Formula  Symmetry  Method  Remark  Maximum zone-center phonon frequency (no LO-TO splitting) [cm⁻¹]
Ru3B  P-3m1  ML-r²SCAN  without LO-TO splitting  592
Sr3Sc3Ti4VAsO18  C2/m  ML-r2SCAN+U+rVV10  without LO-TO splitting  831
Ta2H3C6F13  Pbam  ML-r2SCAN+rVV10  without LO-TO splitting  3103
NiMnSc2O6  R3  ML-r2SCAN+U  without LO-TO splitting  661
Ba4Zr3SnO12  I4mm  ML-HSE  without LO-TO splitting  791
Zr5Ru6Ga  Immm  ML-r²SCAN  without LO-TO splitting  249
Sr2Ge(OH)6  Pbca  ML-r2SCAN+U  without LO-TO splitting  3775
KZnC6H3F5  P21  ML-r2SCAN+rVV10  without LO-TO splitting  2753
CsMg5H11  P-421m  ML-r2SCAN+rVV10  without LO-TO splitting  1516
calcium magnesium oxide (CaMgO2)  P4/nmm  ML-r²SCAN  without LO-TO splitting  583
lithium thioindate (LiInS2)  I-42d  ML-r2SCAN+rVV10  without LO-TO splitting  383
InTh4S3  C2/m  ML-r²SCAN  without LO-TO splitting  272
Sr7Bi3O2  I4/mmm  ML-r2SCAN+rVV10  without LO-TO splitting  307
half-Heusler TmPdBi  -  ML-r²SCAN  without LO-TO splitting  139
Al3In2Bi15O30  I-4m2  ML-r²SCAN  without LO-TO splitting  791
La4Ga6O15  Cm  ML-r²SCAN  without LO-TO splitting  771
Tl2BiInS4  R-3m  ML-r²SCAN  without LO-TO splitting  271
Dy2Hf6Ge2O19  Pbcn  ML-r²SCAN  without LO-TO splitting  842
SrCaZr2O6  Pmc21  ML-r²SCAN  without LO-TO splitting  784
C24H22K2O12P4  P-1  ML-r2SCAN+rVV10  without LO-TO splitting  3396
Li4As3NbO12  R3  ML-r²SCAN  without LO-TO splitting  939
H9Pt2Rh9C9O14  P212121  ML-r2SCAN+rVV10  without LO-TO splitting  2965
aluminum tantalate (AlTaO4)  P42/n  ML-r²SCAN  without LO-TO splitting  949
MnTiSb2O8  Cmmm  ML-r2SCAN+U  without LO-TO splitting  769
Ba2CS4  P21/m  ML-HSE  without LO-TO splitting  894
Sr5P8  C2/m  ML-r2SCAN+rVV10  without LO-TO splitting  462
KAsClF3  Pbca  ML-r²SCAN  without LO-TO splitting  643
Co3Sr2As2  R-3m  ML-r²SCAN  without LO-TO splitting  299
BaCaGeO4  P63  ML-r2SCAN+rVV10  without LO-TO splitting  812
TbY3H3SCl7  Cc  ML-r2SCAN+rVV10  without LO-TO splitting  1454
RbBaSnNbO6  P-3m1  ML-r²SCAN  without LO-TO splitting  808
ordered ScSe0.2Te0.8  R-3m  ML-r²SCAN  without LO-TO splitting  251